# Estimates from a network trained on simulations for possibly hypothetical materials

When monolayer SnS2 on W(100) is calculated with ML-r2SCAN+rVV10, the rigid work of separation is 7.99 J/m^2.

When (NO$_{2}$)Zr$_{6}$(SeO$_{4}$)$_{5}$F$_{15}$ (P1) is calculated with ML-HSE06, the predicted bandgap is 4.15 eV.

When amorphous 50SiO$_{2}$-41.3MgO-8.7Ta$_{2}$O$_{5}$ (mol%) is calculated with ML-HSE06 (remark: a learned potential made the glass), the predicted bandgap with tail states is 5.25 eV.

When Sr$_{3}$ZnWO$_{6}$ (R$\bar{3}$c) is calculated with ML-r2SCAN+U, the modulus of rigidity is 50 GPa.

When Mg$_{15}$HgC$_{8}$ (F$\bar{4}$3m) is calculated with ML-r²SCAN, the compression modulus is 92 GPa.

We ran ML-HSE06 on Hf2PNSe (P-3m1) and found that its predicted bandgap is 0.23 eV.

When Sc$_{2}$Ni$_{3}$Ru (R$\bar{3}$m) is calculated with ML-r²SCAN, the formation enthalpy is -0.45 eV/atom.

We ran an ML model of a learned potential on a-Si$_{0.7}$Ta$_{0.2}$Al$_{0.1}$O$_{1.516}$N$_{0.356}$ and found that its dens. is 3.53 g/cm3.

We ran ML-r2SCAN+rVV10 on BaAg$_{2}$SbSe$_{4}$ (I222) and found that its formation enthalpy is -0.71 eV/atom.

When Ca$_{2}$Pd$_{6}$As (C2/m) is calculated with ML-r²SCAN, the predicted bandgap is 0.00 eV.

We ran ML-r2SCAN+rVV10 on a-Si$_{0.54}$P$_{0.2}$Mg$_{0.15}$Al$_{0.11}$O$_{1.378}$N$_{0.345}$ (remark: a learned potential made the glass) and found that its formation energy per atom (E$_{form}$) is -2.48 eV/atom.

We ran ML-r2SCAN and r2SCAN+rVV10 on PbMg$_{7}$Zn$_{16}$S$_{24}$ (Pm) and found that its static relative permittivity is 8.9.

When the (01-18) surface of Ta4Ni3Sn (R-3m) is calculated with ML-r²SCAN, the electron work function is 4.39 eV.

When a film of hexagonal MnTe(11$\bar{2}$0) on monoclinic ScAl$_{3}$N$_{4}$(010) [wurtzite (11-20)] is calculated with ML-r2SCAN+rVV10 with HSE06 band edges, the E$_{v}$(MnTe) - E$_{v}$(ScAl$_{3}$N$_{4}$) is 2.51 eV.

When tetragonal FePt(100) on cubic Si(100) is calculated with ML-r2SCAN+rVV10 with HSE06 band edges (remark: this method failed a lab check), the Φ$_{Bn}$ is 0.62 eV.

When Li on Mg's site in MgSnAsP (I212121) is calculated with an ML model of the study of a defect (r2SCAN+rVV10, against HSE06's band edges) (remark: further charges may be stable), the defect formation energy at mid-gap under the most favorable growth conditions is 0.78 eV.